Estimates, from a fitted model

# ML-estimated bulk modulus B [GPa]; ML-estimated melting temperature [K]
YbF$_{2}$: 80 1670
Sm$_{8}$Te: 41 1517
Ba$_{2.75}$Ca$_{0.25}$MoNbO$_{8.5}$: 77 1748
Bi$_{10}$SrO$_{15}$: 59 1190
F$_{3}$V$_{7}$ (Im-3m): 160 1788
GaB: 120 936
PbI$_{4}$: 11 518
OsC: 370 2383
Hg0.98Co0.02O: 48 849
TiC$_{0.273}$Si$_{0.637}$: 160 2244
CaCsF$_{4}$: 32 858
Na$_{2}$CS$_{3}$ (C2/c): 19 695
TiHfInSi: 120 1878
NiLa$_{2}$Ge: 58 1279
CoP$_{0.8}$As$_{0.2}$S$_{3}$: 33 981
Al$_{12}$Zr: 80 1093
K3ZnSb4: 20 841
ZrAsSe: 100 1751
SnZnAsCl: 34 805
Ni$_{0.97}$Ga$_{0.03}$O: 190 2116
Er3Pt5O: 180 2187
Al$_{8}$Mn$_{4}$Lu: 110 1525
ReNbCa$_{2}$O$_{6}$: 180 1979
V$_{3}$Si$_{0.98}$Ge$_{0.02}$: 180 2209
TmNO$_{4}$: 90 1147
K3SmVBrO5: 39 1363
CrNbZrTi: 120 1614
WLa$_{6}$O$_{12}$: 130 2297
PAuO$_{4}$ (I4$_{1}$/a): 29 795
Na(FeSi3)4: 140 1402
MgSmNO$_{5}$: 90 1304
CdErEu$_{2}$Sb$_{3}$: 45 1484